Surrogate-model predictions

surrogate HSE06 run on wurtzite GaN, 1NN complex of S on the N sublattice with one Zr atom in place of a host Ga atom finished: defect-pair binding energy for S_N(+1) + Zr_Ga(+1) → S_N–Zr_Ga(+2) = -0.73 eV